Learned estimates of DFT results for possibly hypothetical materials (not first-principles results).

| Crystal | Symmetry | Method | Remark | Result |
|---|---|---|---|---|
| Rh2CoPt | P4/mmm, #123 | ML-r²SCAN | - | B_0 247 GPa |
| LuCoGeO5 | Pbam, #55 | ML-r2SCAN+D4 | without LO-TO splitting | highest-frequency Γ mode without LO–TO splitting 799 cm^-1 |